Estimated by a model fitted to DFT

crystal & functional & remark & work of separation [J/m²] \\
\hline
TiW(100) [Fd$\bar{3}$m] [bcc (100)] deposited on Ni$_3$P(100) [I$\bar{4}$] & ML-estimated r2SCAN+rVV10 & - & 5.1 \\
Sn(100) deposited on MgWO$_4$(010) (wolframite structure) & ML-estimated r2SCAN+rVV10 & this method failed a lab check: a work of adhesion's change between two substrates & 0.4 \\
Be(0001) deposited on Ti$_2$N(111) (anti-rutile structure) & ML-estimated r2SCAN+rVV10 & this method has passed no lab check, and failed one on pairs that react & 2.9 \\
Fm-3m Co2MnSn(100) on Fm-3m LaBi(100) & ML-estimated r2SCAN+rVV10 & - & 2.2 \\
Re(10$\bar{1}$0) [P6$_3$/mmc] deposited on Pt$_2$Ge$_3$(100) [Pnma] & ML-estimated r2SCAN+rVV10 & - & 3.5 \\
Pt(100) [Fm$\bar{3}$m] deposited on TiAl$_3$(112) [I4/mmm] & ML-estimated r2SCAN+rVV10 & - & 5.3 \\
NiB(010) [Cmcm] deposited on BeO$_2$H$_2$(001) [P2$_1$2$_1$2$_1$] & ML-estimated r2SCAN+rVV10 & this method failed a lab check: work of separation & 0.3 \\
Th(100) [Fm$\bar{3}$m] deposited on Co$_2$FeGa(100) [Fm$\bar{3}$m] & ML-estimated r2SCAN+rVV10 & - & 3.7 \\
P6/mmm AlB2(0001) on F-43m NbFeSb(110) & ML-estimated r2SCAN+rVV10 & this method failed a lab check: work of separation & 2.9 \\
I4/mmm OsAl2(001) on C2/c LuNbO4(110) & ML-estimated r2SCAN+rVV10 & - & 1.4 \\
Ni$_3$N(11$\bar{2}$1) [P6$_3$22] deposited on TaB(001) [Cmcm] & ML-estimated r2SCAN+rVV10 & - & 5 \\
Pm-3m PrHg(110) on C2/m NbSb2(20-1) & ML-estimated r2SCAN+rVV10 & - & 1.9 \\
Na(110) deposited on W-ended W$_2$B(001) (CuAl2 structure) & ML-estimated r2SCAN+rVV10 & this method has passed no lab check, and failed one on pairs that react & 1.6 \\
BaF$_2$(110) [Fm$\bar{3}$m] deposited on SrTa$_2$O$_6$(001) [Pnma] & ML-estimated r2SCAN+rVV10 & - & 0.8 \\
Ru$_2$Si(010) [Pnma] deposited on Ho$_2$O$_3$(110) [Ia$\bar{3}$] & ML-estimated r2SCAN+rVV10 & this method failed a lab check: work of separation & 1.6 \\
LaCuO$_3$(01$\bar{1}$2) [R$\bar{3}$c] deposited on LuS(100) [Fm$\bar{3}$m] & ML-estimated r2SCAN+rVV10 & - & 6.6 \\
P63/mcm Sc5Ge3(10-10) on P-3m1 CaI2(0001) & ML-estimated r2SCAN+rVV10 & this method failed a lab check: work of separation & 0.3 \\
Mo(110) deposited on LaPO$_4$(010) (monazite structure) & ML-estimated r2SCAN+rVV10 & this method failed a lab check: a work of adhesion's change between two substrates & 1 \\
R-3m GeSb2Te4(0001) on Pnnm Bi2O2S(110) & ML-estimated r2SCAN+rVV10 & - & 0.3 \\
SrSnO$_3$(001) [Pnma] deposited on CaZrO$_3$(100) [Pnma] & ML-estimated r2SCAN+rVV10 & - & 3.1 \\
Ti$_5$Si$_3$(0001) [P6$_3$/mcm] deposited on Bi$_2$GeTe$_4$(0001) [R$\bar{3}$m] & ML-estimated r2SCAN+rVV10 & this method failed a lab check: work of separation & 2 \\
YGa$_2$(0001) [P6/mmm] deposited on Ni$_3$B(010) [Pnma] & ML-estimated r2SCAN+rVV10 & - & 3.7 \\
Pbam PbZrO3(001) on F-43m GaSb(100) & ML-estimated r2SCAN+rVV10 & - & 1.1 \\
Cmcm ZrSi2(001) on P-3m1 CaMg2As2(0001) & ML-estimated r2SCAN+rVV10 & this method failed a lab check: work of separation & 1 \\